Estimates from a network trained on simulations for materials that may not exist (not first-principles results).

compound & symmetry & system & method & remark & result \\
\hline
interface between HfRh3 and H-terminated diamond (100) & - & - & ML-r²SCAN & - & interface energy E_int 2.2 J m-2 \\
BeHgW2O8 & C2/c & at 300 K & ML-r²SCAN & - & lattice thermal conductivity κl in the absence of isotopic disorder 2.7 W m-1 K-1 \\
monoclinic Sr3Sn2Si4 & C2/m & - & ML-r²SCAN & - & ħω_p 2.7 eV \\
HfSbTe4 & C2/m & - & ML-r2SCAN+rVV10 & - & estimated band gap 0.0 eV \\
interface between LaSi and 6H-SiC (000-1) & - & - & ML-r2SCAN with HSE06 band edges & this method failed a lab check & Ec − EF at the interface 1.8 eV \\
monoclinic ordered CuTe0.5S1.5 & Cc & - & ML-r2SCAN+rVV10 & without LO-TO splitting & ω_max(Γ) 359 cm⁻¹ \\
W0.44Ca0.29Al0.27O1.593N0.281 glass & - & - & ML-r2SCAN with HSE06's shift & a learned potential made the glass; this method failed a lab check & estimated Eg (Tauc) 4.0 eV \\
trigonal LaSiTe3 & P-31m & calculated at 300 K & ML-r2SCAN+rVV10 & - & lattice thermal conductivity κl in the absence of isotopic disorder 2.0 W m-1 K-1 \\
monoclinic Bi2(SeO3)2(SeO4) & C2/c & fluorine substitutional on selenium & an ML model of the study of a defect (r2SCAN, against HSE06's band edges, with one trapped carrier's self-interaction removed) & further charges may be stable & defect formation energy (DFE) with EF at the center of the band gap, under defect-favoring growth conditions 2.3 eV \\
Mn3W on amorphous Al2O3 & - & - & ML-r²SCAN & a learned potential made the glass; this method failed a lab check & metal gate effective work function 4.1 eV \\
Ba in the Ru matrix (T = 450 K) & - & - & ML-r²SCAN & - & grain-boundary segregation free energy ΔG_seg -1.9 eV \\
trigonal Ba2In2FeCo2O10 & P312 & - & ML-r2SCAN+U and HSE06 & - & ε∞ 4.6 \\
monoclinic Be2SiGe4Mo9 & Cm & - & ML-r²SCAN & - & modulus of rigidity 121 GPa \\
perovskite CaSnO3 (010) with a NbIr (101) overlayer & - & - & ML-r2SCAN+rVV10 with HSE06 band edges & this method failed a lab check & Ec − EF at the interface 0.7 eV \\
AlP/Al0.875Ga0.125As0.8125Sb0.1875 heterojunction on GaAs(001) & - & - & ML-HSE06 with spin–orbit coupling & this method failed a lab check & hole barrier from AlP into Al0.875Ga0.125As0.8125Sb0.1875 -0.8 eV \\
ML MoS2/ZrTe2 & - & - & ML-r2SCAN+rVV10 & - & unrelaxed work of separation W_sep 0.3 J m-2 \\
tetragonal Bi11FeF36 & P4mm & - & ML-r2SCAN0 & - & formation energy -2.6 eV per atom \\
triclinic SiAs2O7 & P-1 & - & ML-r²SCAN & without LO-TO splitting & ω_max(Γ) 1043 cm⁻¹ \\
Mo3Si on AlN(0001) & - & - & ML-r²SCAN & - & interface energy E_int 2.6 J m-2 \\
monoclinic Pt3Se4 & P2/m & - & ML-HSE06 & - & estimated band gap 0.0 eV \\
Fe2MnTe3 & Pnma & (001) surface & ML-r²SCAN & - & specific surface energy 0.1 J m-2 \\
Ni76Hf12N12 glass & - & - & ML-r²SCAN & a learned potential made the glass & formation energy per atom (E_form) -0.2 eV per atom \\
TaB (010)/HfSiO4 (100) & - & - & ML-r2SCAN+rVV10 & this method failed a lab check & work of separation per unit area 2.0 J m-2 \\
tetragonal V6Ga8IrPd6 & I-4 & - & ML-r²SCAN & - & ħω_p 1.7 eV \\
VP on AlN(10-10) & - & - & ML-r2SCAN with HSE06 band edges & this method failed a lab check & Ec − EF at the interface 2.5 eV \\
rhombohedral Ga2AlVO6 & R3 & - & ML-r2SCAN+U & - & bulk modulus B0 229 GPa \\
trigonal Ca2GeS3 & P-3m1 & - & ML-r2SCAN+rVV10 & - & formation energy -1.7 eV per atom \\
InGa7C6 & P43212 & - & ML-r²SCAN & - & orientation-averaged linear expansion coefficient α(300 K) 7 10⁻⁶/K \\
PbTiO3/SrGeO3 on SrTiO3(001) & - & - & an ML model of a dielectric-dependent hybrid with spin–orbit coupling & this method failed a lab check & electron barrier from PbTiO3 into SrGeO3 -1.4 eV \\
Ta0.47Si0.26Y0.22Sc0.05O1.05N0.7 glass & - & - & ML-r²SCAN & a learned potential made the glass & formation energy per atom (ΔEf) -2.3 eV per atom \\
rhombohedral Gd3Lu3TeO12 & R3 & - & ML-r²SCAN & without LO-TO splitting & ω_max(Γ) 698 cm⁻¹ \\
tetragonal Sc3NiCu2 & P4/mmm & (001) slab & ML-r²SCAN & - & r²SCAN adsorption energy of CO -3.1 eV \\